Calculated results with some random noise added

monoclinic HfO2 [P2_1/c, No. 14], (Cu_i–Mg_Hf) defect complex; approximate hybrid DFT (HSE06); binding energy (positive if they attract) (Mg_Hf(-1) + Cu_i(+2) → Mg_Hf–Cu_i(+1)) 2.23 eV
hexagonal GaN, (H_i–Mn_Ga) defect complex; approximate hybrid DFT (HSE06); binding energy (positive if they attract) (between neutral defects) 2.17 eV